Estimates, from a fitted model

ML-estimated average atomic volume [Å³ per atom]:
V7Sn0.94Ge0.06 | 14.48
BaO$_{0.16}$Se$_{0.84}$ | 33.3
CdKP | 26.1
Cd$_{12}$Rb$_7$P$_{12}$ | 26.0
Nd$_2$NGe$_2$ | 20.5
Ge$_{10}$H$_{11}$BrO | 16.52
Nd6Cd7 | 27.3
Nd$_3$Ge$_6$Se$_{20}$ | 26.7
KLiMoO4 | 16.47
KHNiC$_2$S$_2$O$_4$ | 15.43
CoCdSe$_4$C$_4$N$_4$ | 21.3
NiTaGe | 14.03
P21 LiP2MoS7 | 21.7
MnAs$_2$O$_4$ | 14.86
Cs2F6MoV | 17.80
SnAs$_2$H$_6$O$_{10}$ | 10.66
Ag$_3$CrO$_3$F$_3$ (R3, no. 146) | 13.79
V$_6$Ba$_2$BCl$_{17}$ | 23.1
Ni$_3$Sr$_3$P$_4$O$_{16}$ | 12.24
PdIn$_2$Br$_8$ | 32.1
PCo2O5 | 11.02
ZrHf$_2$Li$_{10}$F$_{22}$ | 10.61
Sr2Eu3Zn2Cu2O12 | 12.44
H$_3$NO$_3$ | 9.91